Machine-learning estimates, not calculations

Q: What does ML-predicted HSE06 give for P on Al's site next to interstitial H in α-Al2O3 (R-3c)?
A: The fixed-charge binding energy (q = -1) is 2.18 eV.

Q: What does surrogate HSE06 give for an interstitial Mn atom directly beside one As atom in place of a host O atom in HfO2 (Pca21) (remark: shallow levels aren't counted)?
A: The 0/-1 level relative to the VBM is 4.12 eV.

Task: estimate the ML-HSE06 result for Ga on Si's site next to vanadium (V, which isn't a vacancy) on Si's site in 4H-SiC (P63mc) (remark: shallow levels aren't counted).
Answer: acceptor ionization energy (0/-1) 1.57 eV